Estimated by a model fitted to DFT

estimated r2SCAN predicts that substitutional Sr on the Zr sublattice diffusing with a Zr vacancy in the -6 charge state in ZrO2 (tetragonal) has a migration enthalpy of 3.27 eV. ML-estimated r2SCAN predicts that substitutional Ti on the Si sublattice diffusing with a Si vacancy, q = -2 in SiC (P63mc) (4H) has an energy barrier for diffusion (excluding formation) of 3.74 eV. ML-r2SCAN gives zinc migration by the interstitial mechanism in ZrSiO4 (I41/amd) (zircon-type, charge 0) an activation energy for migration of 0.33 eV. ML-predicted HSE06 predicts that Mo_i, q = +4 in GaP (zinc-blende) has an energy barrier for diffusion (excluding formation) of 2.09 eV. estimated HSE06 predicts that Te on O moving with a neighbouring V_O with charge +2 in TiO2 (I41/amd) (anatase) has a migration barrier of 2.44 eV.